Formula, Functional, Remark, CBO (second layer relative to the first layer) [eV]
CdSe/In0.875Al0.125As on AlAs(001), ML-HSE06 + spin-orbit coupling, this method failed a lab check, 0.18
junction between Si₁₋ₓGeₓ (x = 0.1875) and AlₓGa₁₋ₓAs (x = 0.5625) on a (001) Si substrate, ML-HSE06 + spin-orbit coupling, this method failed a lab check, 0.31
In0.125Al0.0625Ga0.8125As/In0.25Ga0.75As on AlAs0.25Sb0.75(110), ML-HSE06 + spin-orbit coupling, this method failed a lab check, -0.07
junction between InₓGa₁₋ₓSb (x = 0.625) and InAs on a (001) InAs₀.₆₂₅Sb₀.₃₇₅ substrate, ML-HSE06 + spin-orbit coupling, this method failed a lab check, -0.69
junction between In₀.₀₆₂₅Al₀.₁₈₇₅Ga₀.₇₅Sb and InAs on a (001) InAs substrate, ML-HSE06 + spin-orbit coupling, this method failed a lab check, -1.05
junction between In₀.₀₆₂₅Ga₀.₉₃₇₅As₀.₇₅Sb₀.₂₅ and AlP₁₋ₓSbₓ (x = 0.4375) on a (001) GaP substrate, ML-HSE06 + spin-orbit coupling, this method failed a lab check, -0.44
Al0.0625Ga0.9375N/In0.1875Al0.4375Ga0.375N on Al0.375Ga0.625N(10−10), ML-HSE06 + spin-orbit coupling, this method failed a lab check, -0.15
CdS0.625Se0.375/Hg0.1875Cd0.8125S0.375Se0.625 on GaAs(001), ML-HSE06 + spin-orbit coupling, this method failed a lab check, -0.27
junction between InₓAl₁₋ₓP (x = 0.5625) and InₓAl₁₋ₓAs (x = 0.6875) on a (001) AlAs₀.₉₃₇₅P₀.₀₆₂₅ substrate, ML-HSE06 + spin-orbit coupling, this method failed a lab check, -0.37
In0.8125Ga0.1875As/Hg0.1875Cd0.8125S on In0.375Al0.625Sb(110), ML-HSE06 + spin-orbit coupling, this method failed a lab check, 0.27
junction between InAs₁₋ₓPₓ (x = 0.375) and GaP₁₋ₓSbₓ (x = 0.75) on a (001) InP substrate, ML-HSE06 + spin-orbit coupling, this method failed a lab check, 0.72
junction between AlAs₁₋ₓPₓ (x = 0.9375) and AlₓGa₁₋ₓP (x = 0.8125) on a (001) GaP substrate, ML-HSE06 + spin-orbit coupling, this method failed a lab check, 0.12